Machine-learning estimates, not calculations

Crystal & System & Theory & Binding energy (positive if they attract) (Sc_Hf(-1) + Ni_i(+1) → Sc_Hf–Ni_i(0)) [eV] \\
\hline
ferroelectric orthorhombic HfO2 & Ni(i)-Sc(Hf) pair & surrogate HSE06 hybrid DFT & 0.49 \\